Estimates for ideal, clean interfaces

Compound & Functional & Remark & Result \\
\hline
tetragonal HfSiS (001)/hexagonal Ho (0001) interface & ML-predicted r2SCAN+rVV10 & - & interface separation energy 1.81 J/m^2 \\
hexagonal Hf (10$\bar{1}$1)/cubic SrMg (110) interface & ML-predicted r2SCAN+rVV10 & - & interface separation energy 1.92 J/m^2 \\
hexagonal Sr (0001)/ferroelectric orthorhombic ZrO$_{2}$ (100) interface & ML-predicted r2SCAN+rVV10 & this method failed a lab check: work of separation & interface separation energy 1.36 J/m^2 \\
hexagonal InN (11$\bar{2}$0)/orthorhombic AlInN$_{2}$ (010) [wurtzite (10-10)] interface & ML-predicted r2SCAN+rVV10 & - & interface separation energy 1.6 J/m^2 \\
tetragonal YSi$_{2}$ (101)/cubic CdTe (110) interface & ML-predicted r2SCAN+rVV10 & this method failed a lab check: work of separation & interface separation energy 1.06 J/m^2 \\
Zn (0001) on a BeAl$_{2}$O$_{4}$ (101) substrate & ML-predicted r2SCAN+rVV10 & this method failed a lab check: a work of adhesion's change between two substrates & work of interfacial separation per unit area 0.68 J/m^2 \\
tetragonal TiAl (001)/SiO$_{2}$ (100) (P4$_{1}$2$_{1}$2) interface & ML-predicted r2SCAN+rVV10 & this method failed a lab check: work of separation & interface separation energy 3.25 J/m^2 \\
hexagonal TaB$_{2}$ (10$\bar{1}$2)/rhombohedral CuInO$_{2}$ (11$\bar{2}$0) interface & ML-predicted r2SCAN+rVV10 & this method failed a lab check: work of separation & interface separation energy 2.52 J/m^2 \\